- MgSnP2 (Pmc2_1): ML-r2SCAN, quasi-harmonic to first order α_V/3 at 300 K (r2SCAN) 4.5 ppm/K
- Zr15Ga7Rh2Au3 (P-3m1): ML-r2SCAN formation energy -0.60 eV/atom
- SbH4PO4I6 (P1): ML-r2SCAN+rVV10 electron effective mass m* 1.04 m0
- a-Ge0.07As0.21Te0.72: ML-r2SCAN+rVV10 (remark: a learned potential made the glass) modulus of elasticity in tension 19.2 GPa
- LaGa5Ge2Bi2 (P2/m): ML-r2SCAN intrinsic resistivity at 300 K 55 μΩ-cm
- GdScO3 (Cmcm): ML-r2SCAN bulk elastic modulus 171 GPa
- K2TlF4 (Cmce), (100) facet: ML-r2SCAN E_vac − E_VBM 5.30 eV
- a-Al0.8Be0.2O1.4/GaSb interface: ML-r2SCAN with hybrid band edges (remark: a learned potential made the glass; this method failed a lab check) conduction band offset E_c(insulator) − E_c(semiconductor) 2.57 eV
- GaAs/Al0.25Ga0.75As0.4375P0.5Sb0.0625 on GaAs(001): ML-HSE06 + spin-orbit coupling (remark: this method failed a lab check) valence band offset E_v(first layer) − E_v(second layer) 0.20 eV
- a-Si0.52Al0.41Sc0.07O1.76: an ML model of a learned potential ρ 2.51 g/cm³
- NiGe contact to GaP (110): ML-r2SCAN interface energy per unit area 1.12 J/m²
- InAlSnO5 (P-1), (01-2) facet, from the bulk band edges: ML-HSE06 E_vac − E_VBM 8.39 eV
- LiMoSbO6 (R3): ML-r2SCAN estimated band gap 2.67 eV
- Sr2InN (P2_1/m), (001) facet: ML-r2SCAN workfunction 2.73 eV
- ScCa2Ag2 (Cmc2_1): ML-r2SCAN bulk elastic modulus 41.3 GPa
- Hf5Pt2Ga4 (Pbam), neutral Hf vacancy, at the Hf-rich extreme: ML-r2SCAN defect formation enthalpy ΔH_f 2.13 eV